Estimated by a model fitted to DFT

Compound & Space group & System & Functional & Remark & Result \\
\hline
monoclinic HfO2 & P21/c & interstitial O next to interstitial vanadium (V, which isn't a vacancy) & estimated HSE06 & shallow levels aren't counted & transition level ε(0/-) measured from the VBM 3.87 eV \\
monoclinic zirconium dioxide & P2$_1$/c, No. 14 & nearest-neighbor Cl$_\text{O}$–Mo$_\text{Zr}$ pair & ML-estimated HSE06 & shallow levels aren't counted & transition level ε(5+/3+) measured from the VBM 0.17 eV \\
alpha-gallium(III) nitride & - & nearest-neighbor Ba$_\text{Ga}$–Fe$_\text{Ga}$ pair & ML-predicted HSE06 & shallow levels aren't counted & transition level ε(0/-) measured from the VBM 1.25 eV \\
w-aluminum nitride & - & nearest-neighbor V$_\text{N}$–V$_\text{N}$ pair & estimated HSE06 & shallow levels aren't counted & transition level ε(3+/2+) measured from the VBM 0.57 eV \\
diamond cubic silicon & - & nearest-neighbor Ge$_\text{Si}$–Pt$_\text{Si}$ pair & surrogate HSE06 & shallow levels aren't counted & transition level ε(0/-) measured from the VBM 0.93 eV \\
alpha-aluminum oxide & - & nearest-neighbor Mg$_\text{Al}$–Mg$_\text{Al}$ pair & ML-estimated HSE06 & shallow levels aren't counted & transition level ε(0/-) measured from the VBM 0.9 eV \\
HZO & Pc, No. 7 & nearest-neighbor Na$_\text{Hf}$–Na$_\text{Zr}$ pair, an ordered alloy & ML-HSE06 & shallow levels aren't counted & transition level ε(2+/+) measured from the VBM 0.5 eV \\
germanium-I & - & nearest-neighbor Cu$_\text{Ge}$–Ge$_\text{i}$ pair & ML-estimated HSE06 & shallow levels aren't counted & transition level ε(+/-) measured from the VBM 0.42 eV \\
wurtzite zinc(II) oxide & - & nearest-neighbor Ta$_\text{Zn}$–N$_\text{i}$ pair & ML-predicted HSE06 & shallow levels aren't counted & transition level ε(3+/2+) measured from the VBM 0.13 eV \\
hexagonal lanthana & P$\bar{3}$m1, No. 164 & nearest-neighbor Ge$_\text{La}$–Mo$_\text{La}$ pair & ML-estimated HSE06 & shallow levels aren't counted & transition level ε(3+/2+) measured from the VBM 2.44 eV \\
rhombohedral LAO & R$\bar{3}$c, No. 167 & nearest-neighbor Ga$_\text{Al}$–Mg$_\text{La}$ pair & estimated HSE06 & shallow levels aren't counted & transition level ε(0/-) measured from the VBM 0.45 eV \\
MgO & Fm-3m & Ti on Mg's site next to interstitial Li & ML-estimated HSE06 & shallow levels aren't counted & transition level ε(2+/+) measured from the VBM 4.33 eV \\